Rb₂NaAlO₃ (space group C2, #5) was studied in ML-r2SCAN, where its electron DOS mass mde equals 0.42 m₀. Cs₂Sr₂GePb₅Br₁₈ (space group P1, #1) was studied in ML-r2SCAN+rVV10, where its electron DOS mass mde equals 1.44 m₀. AlNbCrO6 (space group P42nm) was studied in ML-r2SCAN+U, where its electron DOS mass mde equals 5.4 m₀. Within ML-r2SCAN, La3InNiS8 (space group P63) is found to have an electron DOS mass mde of 7.0 m₀. Cd3ScTa3N8 (space group Immm) was studied in ML-r2SCAN, where its electron DOS mass mde equals 0.57 m₀. LiKSiTeSe₂ (space group C2/m, #12) was studied in ML-r2SCAN+rVV10, where its electron DOS mass mde equals 1.04 m₀. Fr2NbCl5F (space group C2/m) was studied in ML-r2SCAN+rVV10, where its electron DOS mass mde equals 8.4 m₀. K7RbBa4As8O28 (space group I4/mmm) was studied in ML-r2SCAN, where its electron DOS mass mde equals 0.54 m₀. Within ML-r2SCAN+rVV10, NaK₂AgBr₄ (space group Cmcm, #63) is found to have an electron DOS mass mde of 0.41 m₀. CsNaZnBr₄ (space group P2₁/m, #11) was studied in ML-r2SCAN+rVV10, where its electron DOS mass mde equals 0.36 m₀. Within ML-r2SCAN, Li₆Zn₉H₂Cl₁₂O₄F₂ (space group I4/mmm, #139) is found to have an electron DOS mass mde of 0.45 m₀. CsLiTiO₃ (space group Cmcm, #63) was studied in ML-r2SCAN, where its electron DOS mass mde equals 3.4 m₀.